| Compound | Symmetry | Case | Functional | Remark | Result |
|---|---|---|---|---|---|
| monolayer MoSSe (Se side down) on Ta2Se | - | - | ML-r2SCAN+rVV10 | - | W_ad (unrelaxed) 0.34 J/m2 |
| NaLa(CO3)2 | Pmc21 | - | ML-r2SCAN | - | ε_∞ (r2SCAN) 2.89 |
| Ga₄O₈Si | #12 | P_{Si}, defect formation energy minimized over growth conditions | ML-r2SCAN with HSE06 band edges | further charges may be stable | formation energy with the Fermi level at midgap 0.49 eV |
| La2Pd17 | R-3m | (10-14) surface | ML-r2SCAN | - | E_ads(H) from r2SCAN -0.76 eV |
| HfNa₂O₁₂P₂SSr | #9 | - | ML-PBE0 | - | ε_s 9.1 |
| H₄NO₄PSr | #33 | - | ML-r2SCAN | - | ε_∞ 2.59 |
| P63/mmc BN(0001) on C2/c YNbO4(010) | - | - | ML-r2SCAN+rVV10 with HSE06 band edges | - | valence-band offset (BN minus YNbO₄) 1.76 eV |
| AuIn₂Bi intermetallic | #166 | (011̄5) surface | ML-r2SCAN+rVV10 | - | E_surf 0.63 J/m2 |